Mo(110) on IrO2(110) (rutile structure) by ML-r²SCAN+rVV10 (remark: this method failed a lab check) -> work of separation 4.10 J/m²
V-terminated SrVO₃(001) with a Ni(001) overlayer by ML-r²SCAN+rVV10 (remark: this method failed a lab check) -> work of separation 2.31 J/m²
CaCO₃(101̄4) with a W(110) overlayer by ML-r²SCAN+rVV10 (remark: this method failed a lab check) -> work of separation 0.85 J/m²
W₅Si₃(101) with a Ni(111) overlayer by ML-r²SCAN+rVV10 (remark: this method failed a lab check) -> work of separation 4.50 J/m²
NaF(001) with a CuAu(101) overlayer by ML-r²SCAN+rVV10 (remark: this method failed a lab check) -> work of separation 0.39 J/m²
TaSi₂(112̄1) with an Al₃Sc(111) overlayer by ML-r²SCAN+rVV10 (remark: this method failed a lab check) -> work of separation 2.80 J/m²
Mo(110) on YAlO3(010) (orthorhombic perovskite structure) by ML-r²SCAN+rVV10 (remark: this method failed a lab check) -> work of separation 2.57 J/m²
SrO(110) with a Cu(001) overlayer by ML-r²SCAN+rVV10 (remark: this method failed a lab check) -> work of separation 1.37 J/m²
YVO₄(110) with a CuPd(110) overlayer by ML-r²SCAN+rVV10 (remark: this method failed a lab check) -> work of separation 0.86 J/m²
BaO-terminated BaZrO₃(001) with a RuAl(110) overlayer by ML-r²SCAN+rVV10 (remark: this method failed a lab check) -> work of separation 0.87 J/m²
N-terminated Ta₂N(1̄21̄1) with a Hf(0001) overlayer by ML-r²SCAN+rVV10 (remark: this method failed a lab check) -> work of separation 4.38 J/m²
CuAu(101) on HfC(001) (rock salt structure) by ML-r²SCAN+rVV10 (remark: this method failed a lab check) -> work of separation 2.22 J/m²
Pd(111) on TiSi2(111) (C54 structure) by ML-r²SCAN+rVV10 (remark: this method failed a lab check) -> work of separation 4.12 J/m²
SrO(110) with an Al₃Sc(111) overlayer by ML-r²SCAN+rVV10 (remark: this method failed a lab check) -> work of separation 1.54 J/m²
Sr-terminated SrMoO₃(001) with a CuZn(110) overlayer by ML-r²SCAN+rVV10 (remark: this method failed a lab check) -> work of separation 1.20 J/m²
Mo(110) on N-ended TaN(0001) (tungsten carbide structure) by ML-r²SCAN+rVV10 (remark: this method failed a lab check) -> work of separation 5.82 J/m²
Ta₂O₅(110) with a Ni(001) overlayer by ML-r²SCAN+rVV10 (remark: this method failed a lab check) -> work of separation 1.54 J/m²
MgWO₄(010) with a W(110) overlayer by ML-r²SCAN+rVV10 (remark: this method failed a lab check) -> work of separation 1.21 J/m²
HfSi(111) with an Al₃Sc(111) overlayer by ML-r²SCAN+rVV10 (remark: this method failed a lab check) -> work of separation 2.52 J/m²
Tl(0001) on Ta2Si(101) (CuAl2 structure) by ML-r²SCAN+rVV10 (remark: this method failed a lab check) -> work of separation 1.86 J/m²
Pt(111) on Ta-ended Ta2N(10−11) (ε-Fe2N structure) by ML-r²SCAN+rVV10 (remark: this method failed a lab check) -> work of separation 5.73 J/m²
Al-terminated AlB₂(0001) with a Re(0001) overlayer by ML-r²SCAN+rVV10 (remark: this method failed a lab check) -> work of separation 4.17 J/m²
Al(111) on TaC(110) (rock salt structure) by ML-r²SCAN+rVV10 (remark: this method failed a lab check) -> work of separation 3.63 J/m²
NaTaO₃(001) with a RuAl(110) overlayer by ML-r²SCAN+rVV10 (remark: this method failed a lab check) -> work of separation 1.26 J/m²